Estimates only: a machine-learned model predicted what each named method would give, and no value below is a calculation or measurement. Some random noise has been added.

Within the ML-predicted r²SCAN approximation, the work of separation (relaxed separated slabs minus the joined interface, per unit area, with the impurity on its preferred side) for Bi(0001) deposited over Al at a coverage of 2.00 ML on β-gallia-structured Ga2O3(100) (remark: not checked against measurements) takes the value 0.5 J/m^2.
At the ML-predicted r2SCAN+rVV10 level, the relaxed work of separation (impurity left on the energetically preferred surface) for the Ir(111)/Pt-terminated PtCoO2(0001) interface after the addition of 10.4 atoms of O per square nanometre (remark: this method has passed no lab check, and failed one on pairs that react) is about 3.0 J/m^2.
The value we adopt for the ML-predicted r²SCAN segregation energy per atom (most stable interface position minus a position inside the semiconductor) of the PtSi/Ge(111) interface with a single Pt interstitial (remark: an idealized interface) is about -1.70 eV.
ML-predicted HSE06 Eb (positive means attraction) for neutral pair from neutral constituents for the Sc_In–Si_As pair in CuAu-I ordered InGaAs₂ (#115, long-range-ordered alloy): about -0.04 eV.
In ML-predicted HSE06, the binding energy of the complex (neutral pair from neutral constituents, isolated defects minus complex) associated with H on Si's site next to interstitial Ta in zinc-blende SiGe (F-43m, an ordered alloy) is 2.4 eV.
The ML-predicted r²SCAN number for the relaxed adhesion energy (work per area to split the interface, minimized over which surface keeps the impurity) of Ni(001) on Pd-terminated PdCoO2(0001) with O at a coverage of 0.12 ML where the two meet (remark: not checked against measurements) is 3.4 J/m^2.
For Hf on Ge's site next to Sb on O's site in alpha-quartz GeO2 (P3121), the binding energy (positive if they attract) (between neutral defects) at the ML-predicted HSE06 level of theory is -0.6 eV.
The ML-predicted HSE06 prediction for the overall binding energy of a vacant site bordered by three In and one B in substitutional positions in diamond cubic Si (Fd-3m) (remark: all defects neutral) is about 6.06 eV.
For a system consisting of a film of Nb(110) on LaScO3(010) with an amount of C equivalent to 0.44 ML at the interface (remark: this method failed a lab check: a work of adhesion's change between two substrates), the ML-predicted r2SCAN+rVV10 relaxed adhesion energy (work per area to split the interface, minimized over which surface keeps the impurity) is about 2.1 J/m^2.
The ML-predicted r²SCAN best-site segregation energy for In at a site normally held by Si in the interfacial region of EuSi2 (ThSi2 type)/SiGe(001) (remark: an idealized interface) is -1.4 eV.
Applied to the a-Al2Ti2O7/Si(001) interface with one P atom in place of a host Si atom (remark: an idealized interface; a learned potential made the glass), ML-predicted r²SCAN gives the solute segregation energy (energy with the dopant at its preferred interface site less that with it in the semiconductor) as -0.4 eV.
Property: segregation energy per dopant atom; system: As on the Si sublattice in the interfacial region of HfN (rock salt)/SiGe(110) (remark: an idealized interface); ML-predicted r²SCAN value: about -1.49 eV.
With the ML-predicted r2SCAN+rVV10 functional, the relaxed film-substrate work of separation for an overlayer of Au(111) on B-terminated TiB2(0001) with S at an areal density of 10.8 nm^-2 at the buried interface (remark: this method has passed no lab check, and failed one on pairs that react) works out to 0.6 J/m^2.
For the In(101)/WSi2(001) interface with 9.7e14 atoms/cm² of N (remark: not checked against measurements), the work of adhesion (energy per area to part the interface into relaxed surfaces, leaving the impurity where the energy is lower) at the ML-predicted r²SCAN level of theory is 0.5 J/m^2.
ML-predicted HSE06 puts the E_b for neutral pair from neutral constituents (> 0 is attractive) for the C_S-Al_W associate in 2H-WS2 at 1.32 eV.
This section concerns the Mg(0001)/ZrC(001) junction incorporating an amount of O equivalent to 1.21 ML (remark: not checked against measurements), whose work of adhesion (energy per area to part the interface into relaxed surfaces, leaving the impurity where the energy is lower) in ML-predicted r²SCAN is 0.1 J/m^2.
Applied to the 1NN complex of Cl occupying one S site with one Mn atom adsorbed on the sheet in monolayer WS2, ML-predicted HSE06 gives the binding energy (separated minus paired, all defects neutral) as about 2.26 eV.
